{"compound": "Sr9Sc2Zn4O14", "space_group": "C2/m", "system": "In substituting for Zn (In(Zn))", "method": "ML-r2SCAN with HSE06 band edges", "remark": "further charges may be stable", "transition level ε(0/1+) measured from the VBM [eV]": 1.6}
{"compound": "Ag6W3O8(RuO3)4", "space_group": "C2/c", "system": "vacancy on the Ru sublattice (V(Ru))", "method": "ML-HSE06", "remark": "further charges may be stable", "transition level ε(0/1+) measured from the VBM [eV]": 0.1}
{"compound": "SrMg3ZrN4", "space_group": "I41/a", "system": "Mg-on-Sr antisite (Mg(Sr))", "method": "ML-r2SCAN with HSE06 band edges", "remark": "further charges may be stable", "transition level ε(0/1+) measured from the VBM [eV]": 0.3}
{"compound": "YP5", "space_group": "P21/m", "system": "Se on P's site", "method": "ML-r2SCAN with HSE06 band edges", "remark": "further charges may be stable", "transition level ε(0/1+) measured from the VBM [eV]": 0.6}
{"compound": "ZnZrV2O8", "space_group": "I-4m2", "system": "interstitial H atom (H(i))", "method": "ML-r2SCAN with HSE06 band edges", "remark": "further charges may be stable", "transition level ε(0/1+) measured from the VBM [eV]": 3.1}
{"compound": "Sr2H3F", "space_group": "Pmc21", "system": "H-on-Sr antisite (H(Sr))", "method": "ML-HSE06", "remark": "further charges may be stable", "transition level ε(0/1+) measured from the VBM [eV]": 1.9}
{"compound": "LiCuO", "space_group": "I4/mmm", "system": "Mg on Cu's site", "method": "ML-r2SCAN with HSE06 band edges", "remark": "further charges may be stable", "transition level ε(0/1+) measured from the VBM [eV]": 1.8}
{"compound": "C20H14I2", "space_group": "P-1", "system": "C vacancy", "method": "ML-r2SCAN+rVV10 with HSE06 band edges", "remark": "further charges may be stable", "transition level ε(0/1+) measured from the VBM [eV]": 0.0}
{"compound": "MgZnS2", "space_group": "Pmc21", "system": "Zn-on-S antisite (Zn(S))", "method": "ML-DD-RSH-CAM", "remark": "further charges may be stable", "transition level ε(0/1+) measured from the VBM [eV]": 3.2}
{"compound": "BeCdZn2P4", "space_group": "P21", "system": "Zn vacancy", "method": "ML-HSE06", "remark": "further charges may be stable", "transition level ε(0/1+) measured from the VBM [eV]": 0.2}
{"compound": "CuMg2InS4", "space_group": "I-42m", "system": "Al on Mg's site", "method": "ML-HSE06", "remark": "further charges may be stable", "transition level ε(0/1+) measured from the VBM [eV]": 2.4}
{"compound": "Ga2Si2O7", "space_group": "P21/c", "system": "F substituting for O (F(O))", "method": "ML-r2SCAN with HSE06 band edges", "remark": "further charges may be stable", "transition level ε(0/1+) measured from the VBM [eV]": 4.7}